Rough figures, taken from calculations and perturbed at random.

For the valence band discontinuity ΔEv (positive if higher in BiI3) for a vertical ZrNBr/BiI3 heterostructure of monolayers (remark: this method failed a lab check: barrier for holes), the approximate r²SCAN+rVV10 with HSE06 band edges value is -0.08 eV.
What does approximate r²SCAN+rVV10 with HSE06 band edges give for the valence band discontinuity ΔEv (positive if higher in PtSTe) of Mo0.25W0.75Te2 on PtSTe (remark: this method failed a lab check: barrier for holes)? about 0.08 eV.
As for a vertical WSeTe/WTeSe heterostructure of monolayers (remark: this method failed a lab check: barrier for holes), the valence band discontinuity ΔEv (positive if higher in WTeSe) with approximate r²SCAN+rVV10 with HSE06 band edges comes out at -0.19 eV.
The valence band discontinuity ΔEv (positive if higher in Bi2Se3) that approximate r²SCAN+rVV10 with HSE06 band edges assigns to a vertical MoSeS/Bi2Se3 heterostructure of monolayers (remark: this method failed a lab check: barrier for holes) is about 0.5 eV.
The approximate r²SCAN+rVV10 with HSE06 band edges result for the valence band discontinuity ΔEv (positive if higher in Cu2WS4) of a vertical BiTeI/Cu2WS4 heterostructure of monolayers (remark: this method failed a lab check: barrier for holes) is -0.2 eV.
If you need the valence band discontinuity ΔEv (positive if higher in GaS) for a vertical HfS3/GaS heterostructure of monolayers (remark: this method failed a lab check: barrier for holes), approximate r²SCAN+rVV10 with HSE06 band edges gives -0.1 eV.
We consider WS2 on ZrSe3 (remark: this method failed a lab check: barrier for holes), for which the approximate r²SCAN+rVV10 with HSE06 band edges valence band discontinuity ΔEv (positive if higher in ZrSe3) is about 0.2 eV.
The table lists the approximate r²SCAN+rVV10 with HSE06 band edges valence band discontinuity ΔEv (positive if higher in MoTe2) for MoSeS on MoTe2 (remark: this method failed a lab check: barrier for holes) as about 0.8 eV.
If approximate r²SCAN+rVV10 with HSE06 band edges is used for Mo0.5W0.5Te2 on HfS2 (remark: unreliable, as it has next to no gap; this method failed a lab check: barrier for holes), the resulting valence band discontinuity ΔEv (positive if higher in HfS2) is -2.31 eV.
